Estimates only: a machine-learned model predicted what each named method would give, and no value below is a calculation or measurement. Some random noise has been added.

We consider the 1NN complex of the Ru_Be substitutional defect with a single S interstitial in wurtzite BeO, for which the surrogate HSE06 binding energy (separated minus paired, all defects neutral) is 7.03 eV.
Our surrogate HSE06 estimate of the pairing energy (isolated neutral defects minus neutral pair, positive if bound) for Mn occupying one Cu site and an interstitial vanadium atom side by side in Cu2O (Pn-3m) is 1.86 eV.
For Si at a site normally held by W in the first coordination shell of the Pt_W substitutional defect in monolayer WSe2, the neutral complex binding energy expected from surrogate HSE06 is 1.7 eV.
For an extra Al atom between lattice sites directly beside vanadium occupying one Ti site in anatase TiO2 (remark: all defects neutral), the defect-pair binding energy expected from surrogate HSE06 is 0.7 eV.
Q: What is the surrogate HSE06 pair binding energy (energy of the isolated neutral defects minus that of the neutral pair) for substitutional S on the O site in the first coordination shell of the Pt_i defect in α-Al2O3? A: 0.6 eV.
